| compound | functional | remark | predicted optical band gap E_g from the Tauc plot [eV] |
|---|---|---|---|
| amorphous Si74Te26 oxynitride with 56% N | ML-r2SCAN with HSE06's shift | a learned potential made the glass; this method failed a lab check | 3.25 |
| Si0.6Zr0.28B0.12O0.795N0.764 glass | ML-r2SCAN with HSE06's shift | a learned potential made the glass; this method failed a lab check | 3.72 |
| amorphous Te62Ta34Ti4 oxide | ML-r2SCAN with HSE06's shift | a learned potential made the glass; this method failed a lab check | 3.76 |
| 59SiO2–41HfO2 glass (mol%) | ML-r2SCAN with HSE06's shift | a learned potential made the glass; this method failed a lab check | 6.11 |
| Bi0.69Mg0.26La0.05O0.575N0.53 glass | ML-r2SCAN with HSE06's shift | a learned potential made the glass; this method failed a lab check | 2.18 |
| 47.1Al2O3–44.1SiO2–8.8BaO glass (mol%) | ML-r2SCAN with HSE06's shift | a learned potential made the glass; this method failed a lab check | 6.08 |
| Ga44Se56 glass | ML-r2SCAN with HSE06's shift | a learned potential made the glass; this method failed a lab check | 1.77 |
| 66ZrO2–29SiO2–5HfO2 glass (mol%) | ML-r2SCAN with HSE06's shift | a learned potential made the glass; this method failed a lab check | 5.34 |
| Ge0.8B0.2O0.742N0.772 glass | ML-r2SCAN with HSE06's shift | a learned potential made the glass; this method failed a lab check | 3.47 |
| amorphous La65Y35 oxynitride with 38% N | ML-r2SCAN with HSE06's shift | a learned potential made the glass; this method failed a lab check | 2.81 |
| amorphous Mg46Ni37Ti17 oxide | ML-r2SCAN with HSE06's shift | a learned potential made the glass; this method failed a lab check | 4.25 |
| 42.1B2O3–19.8Al2O3–34.7SiO2–3.3Y2O3 glass (mol%) | ML-r2SCAN with HSE06's shift | a learned potential made the glass; this method failed a lab check | 7.05 |
| Sr18As39Te43 glass | ML-r2SCAN with HSE06's shift | a learned potential made the glass; this method failed a lab check | 1.01 |
| 50Al2O3–37La2O3–13In2O3 glass (mol%) | ML-r2SCAN with HSE06's shift | a learned potential made the glass; this method failed a lab check | 4.96 |
| 29La2O3–40ZrO2–31GeO2 glass (mol%) | ML-r2SCAN with HSE06's shift | a learned potential made the glass; this method failed a lab check | 5.32 |
| amorphous Si13Se67S20 | ML-r2SCAN with HSE06's shift | a learned potential made the glass; this method failed a lab check | 1.70 |